formula & space group & method & remark & predicted E$_{gap}$ [eV] \\
\hline
Ca$_{3}$Ga$_{4}$ & No. 12 & ML-DFT-r2SCAN & - & 0.00 \\
Zr2InSb3 & R-3m & ML-DFT-r2SCAN & - & 0.00 \\
K$_{6}$Si$_{3}$Ge$_{2}$Au & No. 15 & ML-r2SCAN+rVV10 & - & 0.75 \\
Cs$_{6}$Na$_{2}$EuPb$_{3}$Se$_{8}$ & No. 14 & ML-r2SCAN+rVV10 & - & 0.50 \\
Cs2MnH3N3 & #8 & ML-r2SCAN+rVV10 & - & 1.17 \\
SrCu2P4 & Fddd & ML-DFT-r2SCAN & - & 0.00 \\
LaPd6Ga4 & P-6m2 & ML-DFT-r2SCAN & - & 0.00 \\
Li$_{2}$Tb$_{3}$Br$_{4}$ & No. 166 & ML-DFT-r2SCAN & 4f levels left out & 0.00 \\